Calculated results with some random noise added

- 4H-SiC (P63mc), substitutional Cl on the C site immediately neighbouring N substituting for C: approximate HSE06 ε(+3/+2) referenced to the valence band edge 1.4 eV
- monoclinic HfO2, In on Hf's site next to La on Hf's site: approximate HSE06 (remark: the host may rearrange around In_Hf–La_Hf(0)) ε(0/-2) above the valence band maximum 0.96 eV